Within ML-r2SCAN+rVV10, KNaAg2Se2 (space group P-3m1) is found to have an average electron effective mass of 0.109 mₑ. KHoBeF6 (space group P1) was studied in ML-r2SCAN meta-GGA, where its average electron effective mass equals 0.62 mₑ. Zn6Fe23O40 (space group Cm) was studied in ML-r2SCAN+U, where its average electron effective mass equals 3.1 mₑ. LaPuO5 (space group Cm) was studied in ML-r2SCAN meta-GGA, where its average electron effective mass equals 6.1 mₑ. Cs2LiNp3O12 (space group R-3m) was studied in ML-r2SCAN meta-GGA, where its average electron effective mass equals 18.1 mₑ. Within ML-r2SCAN+U, MnInO(BO3) (space group Pnma) is found to have an average electron effective mass of 0.41 mₑ. MgRhF5 (space group C2/c) was studied in ML-r2SCAN meta-GGA, where its average electron effective mass equals 2.13 mₑ. Within ML-r2SCAN+rVV10, Cs2CeBr2Cl4 (space group I4/mmm) is found to have an average electron effective mass of 44 mₑ. Within ML-r2SCAN meta-GGA, NaMgAlO4 (space group Imma) is found to have an average electron effective mass of 0.92 mₑ. Re3HSe4 (space group P-1) was studied in ML-r2SCAN+rVV10, where its average electron effective mass equals 1.28 mₑ. Within ML-r2SCAN meta-GGA, Sm2MgS4 (space group Fd-3m) is found to have an average electron effective mass of 0.45 mₑ. Within ML-r2SCAN meta-GGA, Ba3GaTe4Br (space group I4/mcm) is found to have an average electron effective mass of 0.47 mₑ. LiOsOF4 (space group C2/m) was studied in ML-r2SCAN meta-GGA, where its average electron effective mass equals 10.7 mₑ. Within ML-r2SCAN meta-GGA, La7YIn8O24 (space group P-1) is found to have an average electron effective mass of 0.42 mₑ. Within ML-r2SCAN meta-GGA, KZnGa2P3 (space group Ama2) is found to have an average electron effective mass of 0.274 mₑ. Li2As2PbO7 (space group P-31c) was studied in ML-r2SCAN meta-GGA, where its average electron effective mass equals 0.79 mₑ.